Rough figures, taken from calculations and perturbed at random

monoclinic HfO2 (space group P21/c), Ca on Hf's site next to a vacancy of O / approximate DFT-HSE06 / trap level Et − Ev (0/−): 4.43 eV
monoclinic gallia, S_O–Ga_i pair / approximate DFT-HSE06 (remark: S_O–Ga_i(+5) may not be converged; S_O–Ga_i(+3) may not be converged) / trap level Et − Ev (5+/3+): 1.37 eV
4H-carborundum (space group P6_3mc), C_Si–Vac_Si pair / approximate DFT-HSE06 (remark: C_Si–v_Si can rearrange into a lower defect; v_Si can rearrange into a lower defect) / complex binding energy (C_Si^{0} + Vac_Si^{2-} -> (C_Si-Vac_Si)^{2-}, isolated defects minus complex): 0.53 eV
wurtzite GaN (space group P63mc), Si on Ga's site next to a vacancy of N / approximate DFT-HSE06 / complex binding energy (Si_Ga^{+} + Vac_N^{-} -> (Si_Ga-Vac_N)^{0}, isolated defects minus complex): -0.19 eV